Estimated by a model fitted to DFT

We ran estimated HSE06 on B substituting for C next to Sb at a Si site in 3C-SiC (remark: shallow levels aren't counted) and found that its +1/0 ionization level above the VBM is 0.21 eV.
When Ag replacing a Ga atom paired with Zn replacing a Ga atom in β-Ga2O3 is calculated with estimated HSE06 (remark: shallow levels aren't counted), the 0/-1 level, VBM-referenced is 1.24 eV.